# Approximate values from a learned model for real and hypothetical materials (not calculations)

ML-r2SCAN shifted to the HSE06 gap run on triclinic CaAs₂Ti₂O₈ [No. 1] finished: birefringence at long wavelengths = 0.126
ML-r²SCAN run on orthorhombic Li₈CdAg₁₄Hg [No. 44] finished: daylight through a 10 nm film = 49.9 %
ML-r²SCAN run on monoclinic MgAl [No. 8] finished: reflectance (550 nm) = 85.9 %
ML-r²SCAN run on rhombohedral Zr₂CoOsC₂ [No. 148] finished: elastic constant (C12) = 151 GPa